Properties predicted by machine learning for real and hypothetical materials

Formula  Symmetry  System  Method  Remark  Result
CaIr6Pd  P63/mmc  (0001) surface  ML-DFT-r2SCAN  -  E_vac − EF 3.33 eV
LiYPt2Ca2  P-3m1  -  ML-DFT-r2SCAN  -  bulk modulus B 59 GPa
Fe3Si(110)/LiTaO3(11-20)  -  -  ML-r²SCAN+rVV10  this method failed a lab check  work of separation (WoS) 1.58 J m⁻²
BiAlTeO6  P-31c  (2-1-11) surface  ML-RPBE  -  E_ads(Cl) from RPBE 0.35 eV